Machine-learning estimates, not calculations

HfO2 (Pca21), C interstitial adjacent to an extra Mn atom between lattice sites by ML-HSE06 -> defect-pair binding energy for C_i(-1) + Mn_i(0) → C_i–Mn_i(-1) 1.44 eV